ML-r2SCAN+rVV10 gives amorphous Al66Si24Mg10 oxide (remark: a learned potential made the glass) a formation energy E_f of -3.12 eV per atom.

ML-r2SCAN gives AsSnF7 [I4mm] a hole effective mass of 2.15 m_0.

ML-r2SCAN+rVV10 predicts that PrRhS3 [Pnma] has a bulk elastic modulus of 105 GPa.

ML-r2SCAN with HSE06 band edges gives a zinc-on-silver antisite defect (Zn_Ag) in Ag2ZnHfS4 [Pmn21] (under the most favorable growth conditions for the defect) (remark: further charges may be stable) a ΔHf (EF = E_VBM + Eg/2) of 0.76 eV.

ML-r2SCAN predicts that Cs4LaTeRhPb9 [P1] has a G-modulus of 6.0 GPa.

ML-r2SCAN gives a Re3Hf/a-Al2O3 stack, with 2 interfacial O atoms per nm² (remark: a learned potential made the glass; this method failed a lab check) an effective gate work function φm,eff of 4.07 eV.

ML-r2SCAN predicts that LiZn2BO4 [Pc] has a hole effective mass of 2.64 m_0.

ML-r2SCAN gives the (112) surface of LaS2 [P21/c] an ionisation energy of 4.67 eV.

ML-HSE06 + SOC predicts that the ZnxCd1−xTe (x = 0.625)–InxGa1−xSb (x = 0.1875) heterointerface, (001) orientation, at the in-plane lattice constant of GaSb (remark: this method failed a lab check) has a valence band offset (Zn0.625Cd0.375Te relative to In0.1875Ga0.8125Sb) of -0.70 eV.

ML-r2SCAN+rVV10, quasi-harmonic to first order gives BaNd2CoS5 [I4/mcm] a mean linear thermal expansion coefficient at room temperature from r2SCAN of 13.7 ×10⁻⁶ K⁻¹.

ML-HSE06 + SOC predicts that the Al0.5Ga0.5As0.125P0.875–MgS heterointerface, (001) orientation, at the in-plane lattice constant of GaAs (remark: this method failed a lab check) has a valence band offset (Al0.5Ga0.5As0.125P0.875 relative to MgS) of 2.14 eV.

an ML model of a dielectric-dependent hybrid + SOC gives the β-(InxGa1−x)2O3 (x = 0.125)–β-AlInxGa1−xO3 (x = 0.25) heterointerface, (−201) orientation, at the in-plane lattice constant of β-Ga2O3 (remark: this method failed a lab check) a conduction band offset (β-AlIn0.25Ga0.75O3 relative to β-In0.25Ga1.75O3) of 0.66 eV.

ML-r2SCAN gives La6Y6Sc3Ag4Pd2 [C2] a bulk elastic modulus of 48.6 GPa.

ML-r2SCAN predicts that LiAlC [R-3m] has a r2SCAN-BTE orientationally averaged lattice thermal conductivity at room temperature in the isotopically pure limit of 26.1 W/mK.

ML-HSE06 + SOC predicts that the GaAs1−xSbx (x = 0.6875)–In0.1875Al0.3125Ga0.5As heterointerface, (110) orientation, at the in-plane lattice constant of InAs0.6875P0.3125 (remark: this method failed a lab check) has a conduction band offset (In0.1875Al0.3125Ga0.5As relative to GaAs0.3125Sb0.6875) of -0.30 eV.

ML-RPBE gives the (2 1 0) surface plane of CsCuSeS3 [P213] a ΔE_ads(COOH) at the RPBE level of -0.01 eV.

ML-r2SCAN gives the (1 0 0) surface plane of TaRh [Pm-3m] a work function φ of 4.31 eV.

ML-r2SCAN gives HfTi2Ni4Sb4 [I-42m] a high-frequency dielectric constant of 19.3.

ML-r2SCAN+U predicts that MnTi3V2(NO4)6 [P21/m] has an electron effective mass of 10.8 m_0.

ML-r2SCAN+rVV10 gives La0.64Al0.16Hf0.16Si0.04OxNy glass (N/(N+O) = 0.18) (remark: a learned potential made the glass) a formation energy E_f of -3.23 eV per atom.

ML-r2SCAN+rVV10 gives CuZn(110) on C-ended WC(0001) (tungsten carbide structure) (remark: this method failed a lab check) a work of separation (WoS) of 4.28 J/m2.

ML-r2SCAN gives the (010) surface of ScGa3N4 [Cm] an ionisation energy of 5.14 eV.

ML-HSE06 + SOC predicts that the Al0.5625Ga0.4375As0.8125P0.1875–InxAl1−xP (x = 0.6875) heterointerface, (001) orientation, at the in-plane lattice constant of AlAs0.6875Sb0.3125 (remark: this method failed a lab check) has a conduction band offset (In0.6875Al0.3125P relative to Al0.5625Ga0.4375As0.8125P0.1875) of 0.09 eV.

ML-r2SCAN gives AlGaAs2(110) with a MoB overlayer an energy per unit interface area of 1.82 J/m2.